Approximate values: calculated results with some random noise added.

The approximate HSE06 + spin-orbit coupling prediction for the electron barrier from the first layer into the second of Zn0.4375Cd0.125Mg0.4375S0.125Se0.8125Te0.0625/MgSe on InP(001) is about 0.4 eV.
Estimated electron barrier from the first layer into the second for Zn0.875Cd0.125Se/ZnS0.5Te0.5 on GaAs(001) (approximate HSE06 + spin-orbit coupling): 0.6 eV.
As for the Zn0.625Mg0.375S0.5625Se0.4375/GaAs heterojunction, pseudomorphic on GaAs(110) (remark: this method failed a lab check: barrier for electrons), the electron barrier from the first layer into the second with approximate HSE06 + spin-orbit coupling comes out at about -0.10 eV.
Approximate dielectric-dependent hybrid + spin-orbit coupling puts the electron barrier from the first layer into the second for the β-(Al0.625Ga0.375)2O3/β-AlIn0.25Ga0.75O3 heterojunction, pseudomorphic on β-AlIn0.25Ga0.75O3(−201) at about -0.30 eV.
With the approximate HSE06 + spin-orbit coupling functional, the electron barrier from the first layer into the second for the InAlP (In content 93.75%)/InAlP (In content 75%) heterojunction, pseudomorphic on InP(001) works out to 0.2 eV.
Note on Al0.75Ga0.25As/In0.0625Ga0.9375As on GaAs(001): electron barrier from the first layer into the second with approximate HSE06 + spin-orbit coupling is about -0.55 eV.
We report the approximate HSE06 + spin-orbit coupling electron barrier from the first layer into the second for the Hg0.625Cd0.375S0.125Se0.875/Zn0.625Mg0.375Se0.25Te0.75 heterojunction, pseudomorphic on GaSb(001) as about 1.93 eV.
For the electron barrier from the first layer into the second of In0.4375Al0.5625Sb/InAs0.5Sb0.5 on In0.625Ga0.375Sb(001) (remark: a layer has next to no gap), approximate HSE06 + spin-orbit coupling yields about -1.06 eV.
The electron barrier from the first layer into the second for Si0.875Sn0.125/Si0.15625Ge0.84375 on Si0.25Ge0.75(001), according to approximate HSE06 + spin-orbit coupling, is 0.49 eV.
As for the InAsP (P content 56.25%)/InAlP (In content 81.25%) heterojunction, pseudomorphic on InP(110), the electron barrier from the first layer into the second with approximate HSE06 + spin-orbit coupling comes out at 0.2 eV.
Approximate HSE06 + spin-orbit coupling electron barrier from the first layer into the second for the ZnMgSe (Zn content 56.25%)/ZnCdS (Zn content 18.75%) heterojunction, pseudomorphic on InP(001): about -1.04 eV.
Turning to InP/In0.5Al0.5As on In0.5Al0.5As(001), the approximate HSE06 + spin-orbit coupling electron barrier from the first layer into the second amounts to about 0.46 eV.
The short answer is that the approximate HSE06 + spin-orbit coupling electron barrier from the first layer into the second for Al0.375Ga0.625N/In0.1875Al0.8125N on GaN(0001) is about 0.0 eV.
If you need the electron barrier from the first layer into the second for the InAsSb (Sb content 56.25%)/AlSb heterojunction, pseudomorphic on InAs0.4375Sb0.5625(001) (remark: a layer has next to no gap), approximate HSE06 + spin-orbit coupling gives about 0.9 eV.
In the case of the GaP/AlP heterojunction, pseudomorphic on AlP0.9375Sb0.0625(001), the electron barrier from the first layer into the second from approximate HSE06 + spin-orbit coupling is about -0.67 eV.
